{"formula": "CuGa2Te4", "sg": "I-42m", "xc": "ML-r²SCAN+rVV10", "shear modulus [GPa]": 17.5}
{"formula": "Re3Mo on amorphous SiO2", "xc": "ML-r²SCAN", "remark": "a learned potential made the glass; this method failed a lab check", "effective work function [eV]": 4.11}
{"formula": "Sc(0001) on B-type pentoxide-type Nb₂O₅(100)", "xc": "ML-r²SCAN+rVV10", "remark": "this method failed a lab check", "work of separation [J/m²]": 4.54}
{"formula": "Al2Sn4O11", "sg": "P-1", "case": "O migration by the vacancy mechanism, charge: -2, path: the easiest", "xc": "ML-HSE06 on a learned potential's paths", "migration barrier [eV]": 1.18}
{"formula": "MoAl5 on In2AsP(001)", "xc": "ML-r²SCAN", "interface energy [J/m²]": 0.92}
{"formula": "ordered Ga₀.₂Al₀.₈Sb", "sg": "Imm2", "case": "Sb interstitial (Sbᵢ), under the most favorable growth conditions for the defect", "xc": "ML-r²SCAN with HSE06 band edges", "remark": "further charges may be stable", "formation energy with Fermi level in mid gap [eV]": 3.30}
{"formula": "NiZnGa", "sg": "I4/mmm", "xc": "ML-r²SCAN+rVV10", "predicted band gap [eV]": 0.00}
{"formula": "Ga₃CoO₆", "sg": "P3m1", "case": "carriers: electrons", "xc": "ML-HSE06 with spin-orbit coupling where it matters, over all directions", "mean electron mass [electron masses]": 3.5}